## Tb14Mg7Si2SeS28 in Cmc21
an ML model of an optimally tuned hybrid results
remark: 4f levels left out
estimated E_gap: 1.51 eV

## interface between Mg and N-terminated diamond (100)
ML-r2SCAN with HSE06 band edges results
remark: this method failed a lab check
Schottky barrier Φ_n: 3.43 eV

## monoclinic HfSe3 (001)/tetragonal CdSnAs2 (100) stack
ML-r2SCAN+rVV10 with HSE06 band edges results
valence band offset (film relative to the substrate): -0.45 eV

## In5As4P in P21
ML-r2SCAN+rVV10 results
estimated E_gap: 0.38 eV

## GaSb/In0.5Ga0.5As0.875P0.125 heterostructure grown on In0.125Al0.875As(001)
ML-HSE06 + SOC results
remark: this method failed a lab check
conduction band offset (second layer relative to the first layer): -0.57 eV

## tetragonal CaF8NaSrU in I4/mmm, no. 139, 300 K
ML-r2SCAN+U results
k_L (no isotope scattering): 2.79 W/(m·K)

## NiGa2Te4 in I-4
ML-HSE06 results
high-frequency dielectric constant ε_∞: 10.0

## amorphous Mo oxide
ML-r2SCAN+rVV10 results
remark: a learned potential made the glass
mass per unit volume: 4.57 g cm⁻³